Output of a DFT surrogate (not calculations)

Crystal	Space group	Functional	Result
tetragonal GaHfMoO6	#102	ML-r²SCAN+U and HSE06	electronic permittivity 5.18
orthorhombic CaAlF5	#19	ML-r2SCAN	electronic permittivity by r2SCAN 2.01
orthorhombic Sn3Ge7As2O25	#65	ML-r2SCAN	electronic permittivity 4.17
monoclinic LiGeF5	#15	ML-HSE06	electronic permittivity 1.95
monoclinic GaPaO4	#13	ML-r2SCAN	electronic permittivity by r2SCAN 5.00
BaCuFeF7	C2	ML-HSE06	electronic permittivity 2.44
monoclinic Pm6ZrCu2O13	#12	ML-HSE06	electronic permittivity 4.28
monoclinic InAlS3	#9	ML-r²SCAN and r²SCAN+rVV10	electronic permittivity 5.01
monoclinic KLuMo2O4	#12	ML-PBEsol+U	electronic permittivity 6.22
BaZnTi2N4	P213	ML-HSE06	electronic permittivity 6.49
KScTe2	R-3m	ML-r2SCAN	electronic permittivity by r2SCAN 6.93
monoclinic Li2AgSbS4	#4	ML-r²SCAN and r²SCAN+rVV10	electronic permittivity 5.15
rhombohedral Tl3Mg2Ta3O14	#166	ML-r2SCAN	electronic permittivity by r2SCAN 5.63
NiGeSe3	Pban	ML-r2SCAN	electronic permittivity by r2SCAN 8.7
tetragonal Mg4CdS5	#119	ML-r2SCAN	electronic permittivity 4.08
orthorhombic Li3CdSbO5	#20	ML-r2SCAN	electronic permittivity 3.58